A fitted model's guesses (not simulated directly):

According to an ML model of a dielectric-dependent hybrid+SOC, SrSn0.25Ti0.75O3/KNbO3 on SrSnO3(001) (remark: this method failed a lab check) has an E$_c$(KNbO$_3$) - E$_c$(SrSn$_{0.25}$Ti$_{0.75}$O$_3$) of -0.67 eV.
At the ML model of a dielectric-dependent hybrid+SOC level, the junction between SrTiO$_3$ and Ba$_{0.5}$Sr$_{0.5}$Hf$_{0.25}$Ti$_{0.75}$O$_3$, (001) orientation, at the in-plane lattice constant of KTa$_{0.5}$Nb$_{0.5}$O$_3$ (remark: this method failed a lab check) shows an E$_c$(Ba$_{0.5}$Sr$_{0.5}$Hf$_{0.25}$Ti$_{0.75}$O$_3$) - E$_c$(SrTiO$_3$) of -0.07 eV.
According to an ML model of a dielectric-dependent hybrid+SOC, the junction between YIn$_{0.75}$Al$_{0.25}$O$_3$ and BaTiO$_3$, (001) orientation, at the in-plane lattice constant of SrZrO$_3$ (remark: this method failed a lab check) has an E$_c$(BaTiO$_3$) - E$_c$(YAl$_{0.25}$In$_{0.75}$O$_3$) of -1.62 eV.
At the ML model of a dielectric-dependent hybrid+SOC level, the junction between YInO$_3$ and SrSnO$_3$, (001) orientation, at the in-plane lattice constant of PrScO$_3$ (remark: this method failed a lab check) shows an E$_c$(SrSnO$_3$) - E$_c$(YInO$_3$) of -1.30 eV.
At the ML model of a dielectric-dependent hybrid+SOC level, the junction between β-Al$_{0.75}$In$_{0.5}$Ga$_{0.75}$O$_3$ and β-Ga$_{1.5}$Al$_{0.5}$O$_3$, (010) orientation, at the in-plane lattice constant of β-AlIn$_{0.25}$Ga$_{0.75}$O$_3$ (remark: this method failed a lab check) shows an E$_c$(β-Al$_{0.5}$Ga$_{1.5}$O$_3$) - E$_c$(β-Al$_{0.75}$In$_{0.5}$Ga$_{0.75}$O$_3$) of 0.57 eV.
At the ML model of a dielectric-dependent hybrid+SOC level, the junction between Pb$_{0.5}$Ca$_{0.5}$GeO$_3$ and Na$_{0.5}$K$_{0.5}$SbO$_3$, (001) orientation, at the in-plane lattice constant of K$_{0.5}$Na$_{0.5}$Ta$_{0.5}$Nb$_{0.5}$O$_3$ (remark: this method failed a lab check) shows an E$_c$(K$_{0.5}$Na$_{0.5}$SbO$_3$) - E$_c$(Ca$_{0.5}$Pb$_{0.5}$GeO$_3$) of -0.66 eV.
According to an ML model of a dielectric-dependent hybrid+SOC, CaHfO3/Ba0.5Sr0.5HfO3 on KNbO3(001) (remark: this method failed a lab check) has an E$_c$(Ba$_{0.5}$Sr$_{0.5}$HfO$_3$) - E$_c$(CaHfO$_3$) of -0.74 eV.
According to an ML model of a dielectric-dependent hybrid+SOC, the junction between LaGaO$_3$ and NaSbO$_3$, (001) orientation, at the in-plane lattice constant of NaTa$_{0.25}$Nb$_{0.75}$O$_3$ (remark: this method failed a lab check) has an E$_c$(NaSbO$_3$) - E$_c$(LaGaO$_3$) of -3.08 eV.
According to an ML model of a dielectric-dependent hybrid+SOC, the junction between KNb$_{0.25}$Ta$_{0.75}$O$_3$ and Sr$_{0.5}$Pb$_{0.5}$Hf$_{0.25}$Ti$_{0.75}$O$_3$, (001) orientation, at the in-plane lattice constant of KTaO$_3$ (remark: this method failed a lab check) has an E$_c$(Sr$_{0.5}$Pb$_{0.5}$Hf$_{0.25}$Ti$_{0.75}$O$_3$) - E$_c$(KTa$_{0.75}$Nb$_{0.25}$O$_3$) of 0.20 eV.
At the ML model of a dielectric-dependent hybrid+SOC level, K0.5Ag0.5SbO3/KSbO3 on La0.5Bi0.5ScO3(001) (remark: this method failed a lab check) shows an E$_c$(KSbO$_3$) - E$_c$(K$_{0.5}$Ag$_{0.5}$SbO$_3$) of -0.35 eV.
According to an ML model of a dielectric-dependent hybrid+SOC, the junction between NaSbO$_3$ and CaTi$_{0.5}$Hf$_{0.5}$O$_3$, (001) orientation, at the in-plane lattice constant of SrTiO$_3$ (remark: this method failed a lab check) has an E$_c$(CaHf$_{0.5}$Ti$_{0.5}$O$_3$) - E$_c$(NaSbO$_3$) of 2.34 eV.
According to an ML model of a dielectric-dependent hybrid+SOC, BaZr0.75Sn0.25O3/PbSnO3 on LaScO3(001) (remark: this method failed a lab check) has an E$_c$(PbSnO$_3$) - E$_c$(BaZr$_{0.75}$Sn$_{0.25}$O$_3$) of -1.82 eV.
According to an ML model of a dielectric-dependent hybrid+SOC, the junction between NaSb$_{0.75}$Ta$_{0.25}$O$_3$ and LaSc$_{0.5}$Al$_{0.5}$O$_3$, (001) orientation, at the in-plane lattice constant of BiScO$_3$ (remark: this method failed a lab check) has an E$_c$(LaAl$_{0.5}$Sc$_{0.5}$O$_3$) - E$_c$(NaTa$_{0.25}$Sb$_{0.75}$O$_3$) of 2.97 eV.
At the ML model of a dielectric-dependent hybrid+SOC level, the junction between CaHfO$_3$ and BaSnO$_3$, (001) orientation, at the in-plane lattice constant of SrTiO$_3$ (remark: this method failed a lab check) shows an E$_c$(BaSnO$_3$) - E$_c$(CaHfO$_3$) of -3.35 eV.
At the ML model of a dielectric-dependent hybrid+SOC level, SrGeO3/Sr0.5Pb0.5SnO3 on Y0.5Bi0.5Sc0.75Lu0.25O3(001) (remark: this method failed a lab check) shows an E$_c$(Sr$_{0.5}$Pb$_{0.5}$SnO$_3$) - E$_c$(SrGeO$_3$) of 1.56 eV.
At the ML model of a dielectric-dependent hybrid+SOC level, the junction between PbTiO$_3$ and PbSn$_{0.25}$Zr$_{0.75}$O$_3$, (001) orientation, at the in-plane lattice constant of Ba$_{0.5}$Pb$_{0.5}$TiO$_3$ (remark: this method failed a lab check) shows an E$_c$(PbZr$_{0.75}$Sn$_{0.25}$O$_3$) - E$_c$(PbTiO$_3$) of 0.52 eV.
According to an ML model of a dielectric-dependent hybrid+SOC, the junction between β-Al$_{0.5}$In$_{0.25}$Ga$_{1.25}$O$_3$ and β-Ga$_{1.5}$Al$_{0.5}$O$_3$, (001) orientation, at the in-plane lattice constant of β-Al$_{1.5}$In$_{0.5}$O$_3$ (remark: this method failed a lab check) has an E$_c$(β-Al$_{0.5}$Ga$_{1.5}$O$_3$) - E$_c$(β-Al$_{0.5}$In$_{0.25}$Ga$_{1.25}$O$_3$) of 0.19 eV.
At the ML model of a dielectric-dependent hybrid+SOC level, the junction between β-Ga$_{1.5}$In$_{0.5}$O$_3$ and β-Al$_{0.25}$In$_{0.25}$Ga$_{1.5}$O$_3$, (001) orientation, at the in-plane lattice constant of β-Al$_{0.75}$In$_{0.25}$GaO$_3$ (remark: this method failed a lab check) shows an E$_c$(β-Al$_{0.25}$In$_{0.25}$Ga$_{1.5}$O$_3$) - E$_c$(β-In$_{0.5}$Ga$_{1.5}$O$_3$) of 0.35 eV.
According to an ML model of a dielectric-dependent hybrid+SOC, La0.5Bi0.5Al0.25Sc0.75O3/PbHf0.25Ge0.75O3 on NdGaO3(001) (remark: this method failed a lab check) has an E$_c$(PbHf$_{0.25}$Ge$_{0.75}$O$_3$) - E$_c$(La$_{0.5}$Bi$_{0.5}$Al$_{0.25}$Sc$_{0.75}$O$_3$) of -0.66 eV.
At the ML model of a dielectric-dependent hybrid+SOC level, the junction between Bi$_{0.5}$Y$_{0.5}$InO$_3$ and KTaO$_3$, (001) orientation, at the in-plane lattice constant of SrTiO$_3$ (remark: this method failed a lab check) shows an E$_c$(KTaO$_3$) - E$_c$(Y$_{0.5}$Bi$_{0.5}$InO$_3$) of -1.38 eV.
According to an ML model of a dielectric-dependent hybrid+SOC, β-Al0.5In0.5GaO3/β-In0.5Ga1.5O3 on β-Al1.5Ga0.5O3(010) (remark: this method failed a lab check) has an E$_c$(β-In$_{0.5}$Ga$_{1.5}$O$_3$) - E$_c$(β-Al$_{0.5}$In$_{0.5}$GaO$_3$) of -0.38 eV.
At the ML model of a dielectric-dependent hybrid+SOC level, the junction between SrSnO$_3$ and SrZrO$_3$, (001) orientation, at the in-plane lattice constant of BaTi$_{0.25}$Ge$_{0.75}$O$_3$ (remark: this method failed a lab check) shows an E$_c$(SrZrO$_3$) - E$_c$(SrSnO$_3$) of 1.55 eV.
According to an ML model of a dielectric-dependent hybrid+SOC, the junction between PbTiO$_3$ and BiInO$_3$, (001) orientation, at the in-plane lattice constant of PbSnO$_3$ (remark: this method failed a lab check) has an E$_c$(BiInO$_3$) - E$_c$(PbTiO$_3$) of 0.90 eV.
At the ML model of a dielectric-dependent hybrid+SOC level, the junction between β-AlGaO$_3$ and β-In$_{0.5}$Al$_{1.5}$O$_3$, (010) orientation, at the in-plane lattice constant of β-Al$_{0.5}$In$_{0.5}$GaO$_3$ (remark: this method failed a lab check) shows an E$_c$(β-Al$_{1.5}$In$_{0.5}$O$_3$) - E$_c$(β-AlGaO$_3$) of -0.15 eV.